Compound; Space group; Method; Hole mass [m_e]
ordered K1.5Rb0.5AgAs; Pm, no. 6; ML-r2SCAN+rVV10; 3.7
CaMgMo6S8; P222; ML-r2SCAN+rVV10; 2.76